{"compound": "lithium hafnium chloride", "space_group": "P3̄1m", "method": "ML-r2SCAN+rVV10", "remark": "without LO-TO splitting", "maximum zone-center phonon frequency (no LO-TO splitting) [1/cm]": 358}
{"compound": "praseodymium niobate", "space_group": "C2/c", "method": "ML-r²SCAN", "remark": "without LO-TO splitting", "maximum zone-center phonon frequency (no LO-TO splitting) [1/cm]": 809}
{"compound": "BiNiPuO₆", "space_group": "P3̄1c", "method": "ML-r2SCAN+U", "remark": "without LO-TO splitting", "maximum zone-center phonon frequency (no LO-TO splitting) [1/cm]": 669}
{"compound": "GdZn₄SbO₇", "space_group": "P6₃mc", "method": "ML-r²SCAN", "remark": "without LO-TO splitting", "maximum zone-center phonon frequency (no LO-TO splitting) [1/cm]": 664}
{"compound": "Ba₈MgSn₇O₁₆", "space_group": "Cm", "method": "ML-r²SCAN", "remark": "without LO-TO splitting", "maximum zone-center phonon frequency (no LO-TO splitting) [1/cm]": 666}
{"compound": "ordered MgAl₂Si₀.₈₇₅Ge₀.₁₂₅N₄", "space_group": "C2", "method": "ML-r²SCAN", "remark": "without LO-TO splitting", "maximum zone-center phonon frequency (no LO-TO splitting) [1/cm]": 899}
{"compound": "Be2CaN2", "space_group": "I4/mmm", "method": "ML-r²SCAN", "remark": "without LO-TO splitting", "maximum zone-center phonon frequency (no LO-TO splitting) [1/cm]": 1032}
{"compound": "Al₂BSb₂NF₂₄", "space_group": "P1̄", "method": "ML-r2SCAN+rVV10", "remark": "without LO-TO splitting", "maximum zone-center phonon frequency (no LO-TO splitting) [1/cm]": 1357}
{"compound": "Fe7Ga(PO4)8", "space_group": "P1", "method": "ML-r²SCAN", "remark": "without LO-TO splitting", "maximum zone-center phonon frequency (no LO-TO splitting) [1/cm]": 1231}
{"compound": "NiPdTi₂O₇", "space_group": "C2", "method": "ML-r2SCAN+U", "remark": "without LO-TO splitting", "maximum zone-center phonon frequency (no LO-TO splitting) [1/cm]": 792}
{"compound": "Mg₂BeN₂", "space_group": "R3̄m", "method": "ML-r²SCAN", "remark": "without LO-TO splitting", "maximum zone-center phonon frequency (no LO-TO splitting) [1/cm]": 1206}
{"compound": "Ta3Si4SbTe3S9", "space_group": "I-43m", "method": "ML-r2SCAN+rVV10", "remark": "without LO-TO splitting", "maximum zone-center phonon frequency (no LO-TO splitting) [1/cm]": 583}
{"compound": "ordered BeCdTe₀.₅Se₁.₅", "space_group": "C2", "method": "ML-HSEsol", "remark": "without LO-TO splitting", "maximum zone-center phonon frequency (no LO-TO splitting) [1/cm]": 499}
{"compound": "LiSm2HS3", "space_group": "P21", "method": "ML-r²SCAN", "remark": "without LO-TO splitting", "maximum zone-center phonon frequency (no LO-TO splitting) [1/cm]": 1051}
{"compound": "AgCu₂SnSe₄", "space_group": "I4̄2m", "method": "ML-r2SCAN+rVV10", "remark": "without LO-TO splitting", "maximum zone-center phonon frequency (no LO-TO splitting) [1/cm]": 227}
{"compound": "MgGa2P2", "space_group": "P63/mmc", "method": "ML-r²SCAN", "remark": "without LO-TO splitting", "maximum zone-center phonon frequency (no LO-TO splitting) [1/cm]": 344}
{"compound": "Ba3SrSc2Sb2O12", "space_group": "P42/mcm", "method": "ML-r²SCAN", "remark": "without LO-TO splitting", "maximum zone-center phonon frequency (no LO-TO splitting) [1/cm]": 786}
{"compound": "C₇H₈CuIN₂O", "space_group": "P1̄", "method": "ML-r2SCAN+rVV10", "remark": "without LO-TO splitting", "maximum zone-center phonon frequency (no LO-TO splitting) [1/cm]": 3341}
{"compound": "LaAu₂Se₂", "space_group": "P3̄m1", "method": "ML-r2SCAN+rVV10", "remark": "without LO-TO splitting", "maximum zone-center phonon frequency (no LO-TO splitting) [1/cm]": 171}
{"compound": "Zn₃CoAl₈O₁₆", "space_group": "P4̄m2", "method": "ML-r2SCAN+U", "remark": "without LO-TO splitting", "maximum zone-center phonon frequency (no LO-TO splitting) [1/cm]": 777}
{"compound": "Ru₁₁TcO₄₇Br", "space_group": "P1", "method": "ML-r²SCAN", "remark": "without LO-TO splitting", "maximum zone-center phonon frequency (no LO-TO splitting) [1/cm]": 1166}
{"compound": "HBO2", "space_group": "Cc", "method": "ML-r²SCAN", "remark": "without LO-TO splitting", "maximum zone-center phonon frequency (no LO-TO splitting) [1/cm]": 3233}
{"compound": "ordered Ba₁.₅Sr₀.₅SiO₄", "space_group": "Cc", "method": "ML-r²SCAN", "remark": "without LO-TO splitting", "maximum zone-center phonon frequency (no LO-TO splitting) [1/cm]": 955}
{"compound": "Hf₂NiAs₂", "space_group": "P6₃/mmc", "method": "ML-r²SCAN", "remark": "without LO-TO splitting", "maximum zone-center phonon frequency (no LO-TO splitting) [1/cm]": 298}